Estimated by a model fitted to DFT

- P-3m1 HfTe2(0001) on Fm-3m CeO2(111): ML-estimated r2SCAN+rVV10 (remark: this method failed a lab check: work of separation) ideal work of separation 0.46 J/m2
- Rh2O3(001) (Pbcn) with a GeO2(100) (P4_2/mnm) overlayer: ML-estimated r2SCAN+rVV10 ideal work of separation 1.9 J/m2
- P-3m1 Ta2C(0001) on Pbcn BiVO4(010): ML-estimated r2SCAN+rVV10 (remark: this method failed a lab check: work of separation) ideal work of separation 3.07 J/m2
- P6/mmm ThNi2(10-10) on Pnma TiB(210): ML-estimated r2SCAN+rVV10 ideal work of separation 4.66 J/m2
- Cd(0001) on YSi(111) (CrB structure): ML-estimated r2SCAN+rVV10 (remark: this method has passed no lab check, and failed one on pairs that react) ideal work of separation 1.33 J/m2
- AlGaAs2(112) (P-4m2) [zincblende (110)] with an Ac(110) (Fm-3m) overlayer: ML-estimated r2SCAN+rVV10 (remark: this method failed a lab check: work of separation) ideal work of separation 1.9 J/m2
- GeO2(110) (P4_2/mnm) with a CuInSe2(101) (I-42d) overlayer: ML-estimated r2SCAN+rVV10 ideal work of separation 0.89 J/m2
- YbHg(100) (Pm-3m) with a TmMg(100) (Pm-3m) overlayer: ML-estimated r2SCAN+rVV10 ideal work of separation 2.83 J/m2
- interface between Ru(0001) and MoB2(10−14) (rhombohedral MoB2 type): ML-estimated r2SCAN+rVV10 (remark: this method has passed no lab check, and failed one on pairs that react) ideal work of separation 4.28 J/m2
- BaAl2O4(0001) (P6_322) with a Ti2InN(0001) (P6_3/mmc) overlayer: ML-estimated r2SCAN+rVV10 (remark: this method failed a lab check: work of separation) ideal work of separation 2.5 J/m2
- Y3Ge4(001) (Cmcm) with a Nb4O5(100) (P4_2/nmc) overlayer: ML-estimated r2SCAN+rVV10 ideal work of separation 2.58 J/m2
- R-3m B(10-11) on P63/mmc MoS2(0001): ML-estimated r2SCAN+rVV10 ideal work of separation 1.2 J/m2
- Ti5Si3(0001) (P6_3/mcm) with a Nb3Pt(111) (Pm-3n) overlayer: ML-estimated r2SCAN+rVV10 ideal work of separation 4.7 J/m2
- HfO2(100) (P4_2/nmc) with a Ta2Te3(20-1) (C2/m) overlayer: ML-estimated r2SCAN+rVV10 (remark: this method failed a lab check: work of separation) ideal work of separation 0.4 J/m2
- GaP(110) (F-43m) with a HfW2(111) (Fd-3m) overlayer: ML-estimated r2SCAN+rVV10 (remark: this method failed a lab check: work of separation) ideal work of separation 3.45 J/m2
- BiI3(01-12) (R-3) with a SiS2(010) (Ibam) overlayer: ML-estimated r2SCAN+rVV10 ideal work of separation 0.2 J/m2